crystal; space group; method; result
GeS(100) on top of Li(110); -; ML-r²SCAN+rVV10; smallest cross-interface atomic separation 2.31 Å
Sc4As2O11; P-1, #2; ML-r2SCAN meta-GGA; predicted minimum direct band gap with spin-orbit coupling 4.40 eV
Ca3Sb2P6Rh15S; I-4m2, #119; ML-r2SCAN meta-GGA; absorption cross section per unit volume of a small sphere in water from 400 to 700 nm 15.5 μm²/μm³
CaPtMnO4; Pmc21, #26; ML-r²SCAN+U; density 7.18 g/cm^3
La2TiV6Zn6O28; P3221; ML-r²SCAN+U; gap to the next-higher conduction band in the same spin channel 0.06 eV
V2MnSe5; Cmcm; ML-r²SCAN+rVV10; absorptive part of the interband relative permittivity at 1.5 eV 11.1
Y4Ni2AlGe4; C2/m; ML-r2SCAN meta-GGA; electrical resistivity times electron mean free path (ρ·λ) for transport along the best axis 25.4 ×10⁻¹⁶ Ω m²
La5Sn2Te5As2; C2/m; ML-r²SCAN+rVV10; density of electronic states at ε_F 0.247 per eV per atom
La2Mg4SnGa; Amm2, #38; ML-r2SCAN meta-GGA; (ρλ)_max (worst transport axis) 63 ×10⁻¹⁶ Ω m²
CsNi2Se2; I4/mmm, #139; ML-r²SCAN+rVV10; Pugh's ratio B/G 1.73
CaSc; Cmcm, #63; ML-r2SCAN meta-GGA; electrical resistivity times electron mean free path (ρ·λ) for transport along the best axis 24.3 ×10⁻¹⁶ Ω m²
C6H8BKN4; Cmc21; ML-r²SCAN+rVV10; energy difference between the first and second conduction bands 0.01 eV
Cu2BiAlTe2S2; P1; ML-r2SCAN meta-GGA; largest squared electromechanical coupling factor for thickness-shear vibration 4.2 %
NiSn6Pt; P4/mmm; ML-r2SCAN meta-GGA; volume scaling exponent of the magnetic moment 3.92
BaCoBiO6; P312; ML-r²SCAN+U; predicted band-gap energy (incl. SOC) 0.86 eV
Hf3Zn4Al; P2/m, #10; ML-r2SCAN meta-GGA; absorptive part of the interband relative permittivity at 2 eV 18.0